Machine-learning estimates, not calculations

## silicon (Si), pair made of the vanadium interstitial and substitutional Pd
ML-predicted HSE06 results
association energy (Pd_Si^{-} + vanadium_i^{0} → (Pd_Si–vanadium_i)^{-}, energy released on pairing): 1.51 eV

## rutile TiO2, Be on Ti's site next to C on O's site
ML-estimated HSE06 results
binding energy (attraction positive) for Be_Ti(-2) + C_O(+4) → Be_Ti–C_O(+2): 1.88 eV

## bixbyite Sc2O3, P_O-Ni_i complex
surrogate HSE06 results
reaction energy gain for P_O(-1) + Ni_i(+1) → P_O–Ni_i(0): 1.11 eV

## Cu2O (Pn-3m), Ti_Cu-K_i complex
ML-predicted HSE06 results
complex binding energy, Ti_Cu(0) + K_i(+1) → Ti_Cu–K_i(+1): 0.22 eV

## corundum (Al2O3), Be atom at an interstitial site next to an extra, interstitial Mn atom
ML-estimated HSE06 results
energy released by the reaction Be_i(+2) + Mn_i(+1) → Be_i–Mn_i(+3): -0.29 eV

## 2H-WS2 (P63/mmc), Fe on W's site next to P on W's site
ML-HSE06 results
energy released by the reaction Fe_W(0) + P_W(0) → Fe_W–P_W(0): 0.03 eV

## monoclinic ZrO2, Se on O's site next to Ti on Zr's site
ML-predicted HSE06 results
binding energy (positive if they attract) (Fermi level at the conduction band's bottom): 0.59 eV

## quartz (silica) (P3<sub>2</sub>21), Na in an interstitial position adjacent to vanadium in an interstitial position
surrogate DFT-HSE06 results
binding energy E<sub>b</sub> (energy cost of separating the pair) for (Na<sub>i</sub>–vanadium<sub>i</sub>)<sup>•</sup> formed from Na<sub>i</sub><sup>•</sup> + vanadium<sub>i</sub><sup>×</sup>: 0.45 eV